Values estimated by a neural network for real and hypothetical materials (not simulated directly).

Q: What does ML-hybrid DFT (HSE06) give for orthorhombic Al2SiN3 (Pmn21)?
A: The refractive index is 2.09.